Estimates, from a fitted model

# ML-estimated phonon thermal conductivity [W m⁻¹ K⁻¹]; ML-estimated point of fusion [K]; ML-estimated bulk modulus [gigapascals]
Ba3Ge2Sb4: 1.00, 1252, 35.0
YbSn2.9P0.1: 1.66, 1019, 54
Zr2Co7Ru12: 8.2, 1761, 243
Cs15Ga2Sb7: 0.289, 856, 15.3
CdSbY: 2.31, 1561, 59
PPd₂Ru: 2.49, 1444, 200
H₂Mn₂Nb: 20.6, 1329, 156
Be₂Sb₂Yb: 6.5, 1456, 59
YbCuAs1.5P0.5: 3.26, 1318, 89
Nb₀.₀₂Mo₀.₉₈B₂: 55, 2671, 303
As₂HgSn: 1.54, 812, 60
CuSb: 2.22, 805, 71
I₆K₂Mo: 0.481, 755, 13.3
Cu₀.₈₈Ag₀.₁₂InTe₂: 2.87, 1025, 41.3
AuSbTm: 2.57, 1607, 84
Pr₀.₉Fe₄Sb₁₁.₈₅Bi₀.₁₅: 1.21, 1197, 90
As₂Be₂Yb: 9.2, 1839, 77
CeMg₂.₉₆Cd₀.₀₄: 2.85, 1041, 41.0
Ti₀.₉Si₀.₁O₂: 3.62, 1812, 188
Ce₄In₂₁Pt₁₀: 1.71, 1393, 100
InSmTe₅Zn₂: 0.90, 1191, 35.0
Cr₀.₇Mn₀.₃Si₂: 9.9, 1635, 166
tetragonal Ga₂SeSi (space group I-42d, #122): 8.4, 1038, 67
Mn₀.₈₃₆Rh₀.₀₄₄Ni₂.₀₁Sb: 2.24, 1309, 126